A fitted model's guesses for possibly hypothetical materials (not simulated directly):

When the In0.5Al0.0625Ga0.4375As/InAs interface, pseudomorphic on GaAs(110) is calculated with ML-HSE06 with spin–orbit coupling (remark: this method failed a lab check), the hole barrier from the first layer into the second is -0.23 eV.